compound  symmetry  system  functional  remark  result
Hg2P3Cl  C2/c, no. 15  Se substitutional on Cl, at the defect's most favorable μ limit  ML-r²SCAN with HSE06 band edges  further charges may be stable  formation energy with Fermi level in mid gap 0.59 eV
Sr2HfO4  P42/ncm  Ti on Hf's site  an ML model of the study of a defect (r²SCAN, against HSE06's band edges, with one trapped carrier's self-interaction removed)  further charges may be stable  defect's formation energy in mid-gap, under the growth that favours it 0.47 eV
InAlN2  I-42d  interstitial H, in the growth that favours it most  ML-r²SCAN with HSE06 band edges  further charges may be stable  formation energy with Fermi level in mid gap 0.71 eV
Ce2Sc3Cr2BO12  R-3  F on O's site, in the growth that favours it most  ML-r²SCAN with HSE06 band edges  further charges may be stable  formation energy with Fermi level in mid gap 0.67 eV